Machine-learning estimates, not calculations

ML-estimated r2SCAN+rVV10 gives P63/mmc C(0001) on Fd-3m SrPd2(111) a work of separation of 0.8 J/m2.
ML-estimated r2SCAN+rVV10 gives P4/mmm TaRu(101) on Pnma MgB4(101) (remark: this method failed a lab check: work of separation) a work of separation of 3 J/m2.
ML-estimated r2SCAN+rVV10 gives I4/mmm In(001) on Pm-3m KMgF3(110) (remark: this method failed a lab check: work of separation) a work of separation of 0.3 J/m2.
ML-estimated r2SCAN+rVV10 gives bcc Cr(110) on a hexagonal Hf5Al3N(10-10) substrate a work of separation of 3.6 J/m2.
ML-estimated r2SCAN+rVV10 gives Pm-3m FeRh(100) on Cmcm CaTi2O4(001) a work of separation of 2.6 J/m2.
ML-estimated r2SCAN+rVV10 predicts that cubic Laves phase YPt2(110) on an orthorhombic Sc2Se3(001) substrate (remark: this method failed a lab check: work of separation) has a work of separation of 1.3 J/m2.
ML-estimated r2SCAN+rVV10 predicts that fcc Cu(100) on a rock-salt InTe(100) substrate has a work of separation of 1.5 J/m2.
ML-estimated r2SCAN+rVV10 predicts that cubic Ge(111) on an orthorhombic InS(010) substrate has a work of separation of 1.4 J/m2.
ML-estimated r2SCAN+rVV10 gives P4/mmm TiAl(101) on C2/m CuAl(001) a work of separation of 3.2 J/m2.
ML-estimated r2SCAN+rVV10 predicts that orthorhombic NiGe(101) on an AlB2-type YSi2(11-20) substrate has a work of separation of 2.4 J/m2.
ML-estimated r2SCAN+rVV10 predicts that hexagonal LiPd(10-11) on an α-Th(111) substrate has a work of separation of 2.4 J/m2.
ML-estimated r2SCAN+rVV10 gives FeB-type ZrGe(001) on a rhombohedral RbHoO2(10-14) substrate (remark: this method failed a lab check: work of separation) a work of separation of 1.3 J/m2.
ML-estimated r2SCAN+rVV10 gives tetragonal Nb5Se4(110) on a fcc Au(110) substrate a work of separation of 1.4 J/m2.
ML-estimated r2SCAN+rVV10 predicts that Li(110) on Sr2TiO4(001) (K2NiF4 structure) (remark: this method failed a lab check: a work of adhesion's change between two substrates) has a work of separation of 1 J/m2.
ML-estimated r2SCAN+rVV10 predicts that orthorhombic YGe3(010) on a cubic CoGa(110) substrate has a work of separation of 2.8 J/m2.
ML-estimated r2SCAN+rVV10 predicts that rhombohedral SrSn2As2(0001) on a trigonal GeO2(10-10) substrate (remark: this method failed a lab check: work of separation) has a work of separation of 1.4 J/m2.
ML-estimated r2SCAN+rVV10 predicts that CsCl-type YbIn(110) on a perovskite CaSnO3(010) substrate (remark: this method failed a lab check: work of separation) has a work of separation of 2.4 J/m2.
ML-estimated r2SCAN+rVV10 predicts that hexagonal TaS2(0001) on a tetragonal Ta4N5(100) substrate has a work of separation of 1.6 J/m2.
ML-estimated r2SCAN+rVV10 gives monoclinic NbTe2(10-1) on a fcc Pt(111) substrate a work of separation of 1.7 J/m2.
ML-estimated r2SCAN+rVV10 predicts that P63/mmc Zr3Al3C5(0001) on P63mc PbI2(0001) [4H polytype] (remark: this method failed a lab check: work of separation) has a work of separation of 0.5 J/m2.
ML-estimated r2SCAN+rVV10 predicts that tetragonal YSi2(001) on a hexagonal PtSn(10-10) substrate has a work of separation of 1.7 J/m2.
ML-estimated r2SCAN+rVV10 gives AuCu3-type TmIn3(110) on a rhombohedral B6As(10-11) substrate (remark: this method failed a lab check: work of separation) a work of separation of 2.7 J/m2.
ML-estimated r2SCAN+rVV10 predicts that I4/mmm MoSi2(001) on P63mc GaN(10-10) (remark: this method failed a lab check: work of separation) has a work of separation of 2.8 J/m2.
ML-estimated r2SCAN+rVV10 gives bcc Nb(110) on a cubic NbO(100) substrate a work of separation of 4 J/m2.
ML-estimated r2SCAN+rVV10 gives Cmcm HfGe2(010) on Pmmn TaNi3(001) a work of separation of 3.8 J/m2.
ML-estimated r2SCAN+rVV10 gives orthorhombic FeP2(001) on an ilmenite-type CaSnO3(0001) substrate a work of separation of 1.1 J/m2.
ML-estimated r2SCAN+rVV10 gives cubic Li3Sb(110) on a cubic BN(110) substrate a work of separation of 0.9 J/m2.
ML-estimated r2SCAN+rVV10 gives cubic TiIr3(100) on a tetragonal PdHg(111) substrate a work of separation of 3.6 J/m2.
ML-estimated r2SCAN+rVV10 gives hexagonal TiB2(0001) on a 6H SiC(0001)A substrate (remark: this method failed a lab check: work of separation) a work of separation of 5.4 J/m2.
ML-estimated r2SCAN+rVV10 gives fcc Co(100) on a trigonal Ti2O(01-11) substrate a work of separation of 4.1 J/m2.
ML-estimated r2SCAN+rVV10 gives I4/mmm TiGa3(001) on R-3m Sb(0001) a work of separation of 1.3 J/m2.
ML-estimated r2SCAN+rVV10 predicts that hexagonal BN(0001) on a cubic LiI(111) substrate has a work of separation of 0.3 J/m2.